monoclinic H15Pb2C13IO9 in C2/m, #12 by ML-DFT-HSE06 → estimated lowest direct bandgap 4.1 eV
orthorhombic BiO9PrW2 in Pnma, #62 by ML-r2SCAN shifted to the HSE06 gap → direct absorption onset at α = 10 μm⁻¹ 5.0 eV
rhombohedral BiMg2O6Sb in R3, #146 by ML-DFT-r2SCAN → maximum IR mode intensity 1785 km/mol
Cu (001)/MnP-structured PdSi (111) by ML-r2SCAN+rVV10 → vertical distance across the interface 1.6 Å
orthorhombic Ba2Ga5Ru5 in Amm2, #38 by ML-DFT-r2SCAN → resistivity–mean free path product (ρλ) 28 ×10⁻¹⁶ Ω m²
AgScSe2 (10-12) (P-3m1) with a TaNi3 (001) (Pmmn) overlayer by ML-r2SCAN+rVV10 with HSE06 band edges (remark: this method failed a lab check) → φBp 0.8 eV
rhombohedral AgLaO3 in R-3c, #167 by ML-DFT-PBEsol → mean atomic volume 13 Å³/atom
(100)-oriented monoclinic O5Pb2W surface in C2/m, #12 by ML-DFT-r2SCAN → mean in-plane tensile surface stress 0.3 N/m
monoclinic Cr2O11Se4 in C2/c, #15 by ML-DFT-r2SCAN → energy separation between the two highest valence bands 0.01 eV
IrGe4 (0001) (P3121) on a WO3 (001) (P4/nmm) substrate by ML-r2SCAN+rVV10 → interface dipole -1.7 eV
Si11As7 in P2/m, Te on As's site, in the growth that favours it most by ML-r2SCAN with HSE06 band edges (remark: further charges may be stable) → defect formation energy at the valence band maximum (q = 0) 1.3 eV
monoclinic Au3P5W2 in P2/m, #10 by ML-vdW-DF3-opt2 → mean atomic volume 17 Å³/atom
La2Y4Sn3N2 in I4/mmm by ML-r2SCAN+rVV10 → reflectivity (550 nm) 40 %
GaAs (100) (F-43m) with an Ir (100) (Fm-3m) overlayer, fit 2 by ML-r2SCAN+rVV10 with HSE06 band edges (remark: this method failed a lab check) → φBp 0.2 eV
rhombohedral InNi2O6Sb in R3, #146 by ML-DFT-r2SCAN → maximum g33 over all directions 30 mV m/N
orthorhombic Ag3FeGeP in I212121, #24 by ML-DFT-r2SCAN → mean atomic volume 16 Å³/atom
tetragonal Au5Mg2Sb2 in P4/mmm, #123 by ML-DFT-r2SCAN → imaginary dielectric function ε2 (interband only) at 1.5 eV 28
monoclinic PdZn3Zr12 in P2/m, #10 by ML-DFT-r2SCAN → imaginary dielectric function ε2 (interband only) at 0.5 eV 99
monoclinic BiCu2O11Os3 in Cc, #9 by ML-r2SCAN+U → mass per unit volume 9 g cm⁻³
orthorhombic N2Y4Zn in Cmcm, #63 by ML-DFT-r2SCAN → bandwidth of hyperbolic dispersion 0.00 eV
monoclinic CeO6Te2 in P21/c, #14 by ML-r2SCANh → magnetization 0.02 T
orthorhombic H9S9ScY2 in P212121, #19 by ML-DFT-r2SCAN → maximum g33 over all directions 13 mV m/N
Be3H4Cl2CuO2Se in P21/c by ML-r2SCAN+rVV10 → estimated V(dE_g/dV) -0.2 eV
orthorhombic Al15Co17 in Cmmm, #65 by ML-DFT-r2SCAN → Fermi-level density of states g(EF) in the presence of SOC 0.25 per eV per atom